README: all listed values are machine-learned estimates of what the stated method would give and should not be cited as calculations or measurements. Some random noise has been added.

The binding energy (energy released when two neutral defects form a neutral pair) for the nearest-neighbour pair of the F-on-O substitution and a single Fe atom replacing Ti in TiO2 (I41/amd), according to estimated HSE06, is 3.79 eV.
Turning to Pt at an interstitial site directly beside P occupying one Ti site in SrTiO3 (I4/mcm) (remark: all defects neutral), the estimated HSE06 binding energy amounts to 2.17 eV.
With the estimated r2SCAN functional, the best-site segregation energy (interface minus semiconductor interior) for an extra S atom between lattice sites where VPd3 meets SiGe(001) (remark: an idealized interface) works out to about -2.3 eV.
The entry for the nearest-neighbour configuration of substitutional vanadium on the Si site and the In_Ge substitutional defect in SiGe, ordered as zinc blende (the real alloy is random) (remark: all defects neutral) records the estimated HSE06 binding energy as 0.82 eV.
The estimated HSE06 functional places the binding energy (drop in energy from two distant neutral defects to one neutral pair) for the nearest-neighbour configuration of a single Mg atom replacing Ca and a vacancy on the F sublattice in fluorite CaF2 at about 0.4 eV.
What does estimated r2SCAN give for the segregation energy (negative when the best interface site is more stable than a site inside the semiconductor) of an interface between Cr3Si and Si(001) containing the Ge_Si substitutional defect (remark: an idealized interface)? 0.0 eV.
For Ru(0001) deposited over F impurities at 3.4e14 cm⁻² on Si3N4(10-10) (β-silicon nitride structure) (remark: this method failed its lab check), the relaxed work of adhesion expected from estimated r2SCAN+rVV10 is 0.5 J/m².
What does estimated r2SCAN+rVV10 give for the relaxed adhesion energy (work per area to split the interface, minimized over which surface keeps the impurity) of the Ru(0001)/quartz-type GeO2(0001) interface with 1.2e15 B atoms per square centimetre (remark: this method failed a lab check: a work of adhesion's change between two substrates)? 1.5 J/m2.
According to estimated HSE06, the interstitial detachment energy (cost of moving the added interstitial far from the cluster, all species neutral) for a vacancy with one S on neighbouring lattice sites in Si with interstitial F attached equals about 3.12 eV.
As for a defect pair in SiGe, ordered as zinc blende (the real alloy is random) with a single Hf interstitial next to the Y_Ge substitutional defect, the binding energy (energy released when two neutral defects form a neutral pair) with estimated HSE06 comes out at 2.4 eV.
Estimated r2SCAN predicts the interfacial segregation energy for Hf (hcp) on Si(001) with one Mo atom in an interstitial position at the interface (remark: an idealized interface) to be -1.8 eV.
Within the estimated HSE06 approximation, the pair dissociation energy (energy needed to split the neutral pair into isolated neutral defects) for the O vacancy with the Nb_Be substitutional defect as its nearest neighbour in wurtzite BeO takes the value 1.4 eV.
